Estimates, from a fitted model

Columns: ML-estimated bandgap [eV]; ML-estimated high-frequency dielectric constant
Na0.98K0.02C = 4.33 2.83
Fe3BSO9 = 2.57 3.77
Ga2BiTe3 = 0.55 13.5
Y3Mn3Si2P3O7 = 1.82 5.8
Y3ScO6 = 5.75 3.65
La1.49In0.51S3 = 1.94 7.0
ZnGa1.4Fe0.6O4 = 2.48 3.99
In2CuAgS4 = 1.54 6.6